NiPtTm4 (C2/m) / ML-DFT-r2SCAN / volume-normalised absorption cross-section of a small spherical particle in water over 400–700 nm: 20.8 μm²/μm³
CrNi3Sb4 (P-3m1) / ML-DFT-r2SCAN / volume-normalised absorption cross-section of a small spherical particle in water over 400–700 nm: 16.9 μm²/μm³